# Machine-learning estimates for possibly hypothetical materials (not calculations)

* orthorhombic Co₃As (cobalt arsenide) in Cmcm, neutral Co vacancy defect (Vac_Co), Co-rich conditions: ML-DFT (r2SCAN) unrelaxed formation energy E_f 0.68 eV
* tetragonal LaAlSi (lanthanum aluminum silicide) in I4₁md, neutral Si vacancy defect (Vac_Si), Si-rich conditions: ML-DFT (r2SCAN) unrelaxed formation energy E_f 2.43 eV